Task: estimate the ML-DFT (r2SCAN) result for Ba3Sc2Al4 [C2/m].
Answer: optical absorption per unit volume of a small spherical particle in water between 400 and 700 nm 19.6 μm²/μm³

Q: What does ML-r²SCAN and r²SCAN+rVV10 give for Ca5OTe4 [I4]?
A: The highest polar longitudinal optical phonon frequency is 375 1/cm.

Q: What does ML-DFT (r2SCAN) give for amorphous Ni38Mo19Si33P10 (remark: a learned potential made the glass)?
A: The mean coordination number is 11.1.

Q: What does ML-DFT (r2SCAN) give for trigonal In$_2$La$_6$GeS$_{14}$ [P3, No. 143]?
A: The maximum shear piezoelectric coefficient d is 20.9 pC/N.